Ca3Sn3Zn8 (space group No. 71) / ML-r²SCAN / interband ε2 at 1 eV 47.3
LaIrPdRh (space group F-43m) / ML-r²SCAN / interband ε2 at 1 eV 47.1
SiPd3Ga4 (space group R-3m) / ML-r²SCAN / interband ε2 at 1 eV 32.0
Y5Bi4Te (space group Immm) / ML-r²SCAN+rVV10 / interband ε2 at 1 eV 2.26
Ni6Ga2Mg (space group No. 71) / ML-r²SCAN / interband ε2 at 1 eV 46.7
SrPdIn2Ge (space group No. 44) / ML-r²SCAN / interband ε2 at 1 eV 14.8
NiCu5Zn (space group No. 8) / ML-r²SCAN / interband ε2 at 1 eV 24.4
BaAu7Ge2 (space group No. 65) / ML-r²SCAN / interband ε2 at 1 eV 28.7
Mn8In2Ag2Pt2Au7 (space group No. 216) / ML-r²SCAN / interband ε2 at 1 eV 32.1
La3Pt8Mg (space group No. 160) / ML-r²SCAN / interband ε2 at 1 eV 34.5
YZnAl2 (space group P4/nmm) / ML-r²SCAN / interband ε2 at 1 eV 27.9
Y4NiAg3 (space group No. 6) / ML-r²SCAN / interband ε2 at 1 eV 36.4
Ba5Mn6Ni8RhAu4 (space group No. 139) / ML-r²SCAN / interband ε2 at 1 eV 25.7
LaCa2PGe (space group No. 107) / ML-r²SCAN / interband ε2 at 1 eV 9.4
Zr8Ru2N5 (space group No. 129) / ML-r²SCAN / interband ε2 at 1 eV 35.4
Rh2VO6 (space group No. 150) / ML-r²SCAN / interband ε2 at 1 eV 7.8
PdInAl2 (space group I4/mmm) / ML-r²SCAN / interband ε2 at 1 eV 48.5
Rh3CuP (space group P21/m) / ML-r²SCAN / interband ε2 at 1 eV 45.9
Sc4HfP5 (space group P63/mmc) / ML-r²SCAN / interband ε2 at 1 eV 14.0
NbMo2Ga5 (space group No. 139) / ML-r²SCAN / interband ε2 at 1 eV 33.9
MgTa7Co7W (space group No. 10) / ML-r²SCAN / interband ε2 at 1 eV 35.1
Sc2Rh8Mn (space group No. 12) / ML-r²SCAN / interband ε2 at 1 eV 70
Sr2RhSb (space group Amm2) / ML-r²SCAN+rVV10 / interband ε2 at 1 eV 9.2
CaMg3Ti4 (space group No. 123) / ML-r²SCAN / interband ε2 at 1 eV 40.8
PuNiH6 (space group R-3m) / ML-r²SCAN / interband ε2 at 1 eV 11.6
V2Mo3Cr (space group No. 10) / ML-r²SCAN / interband ε2 at 1 eV 43.2
SrCa4Mg (space group No. 51) / ML-r²SCAN / interband ε2 at 1 eV 24.4
Ce6NiAl2 (space group P-62m) / ML-r²SCAN / interband ε2 at 1 eV 51.7
Sr2PdGa3Ge4 (space group P-4m2) / ML-r²SCAN / interband ε2 at 1 eV 27.8
Zr2RuZn16 (space group No. 160) / ML-r²SCAN / interband ε2 at 1 eV 43.3
Ba2CoAuN (space group No. 123) / ML-r²SCAN / interband ε2 at 1 eV 13.6
CoCu2In8 (space group C2/m) / ML-r²SCAN / interband ε2 at 1 eV 66